Estimates for ideal, clean interfaces

When a C15 NdMg2(110)/tetragonal Ba2HfS4(110) stack is calculated with ML-estimated r²SCAN+rVV10 (remark: this method failed a lab check: work of separation), the ideal work of separation is 1.25 J/m².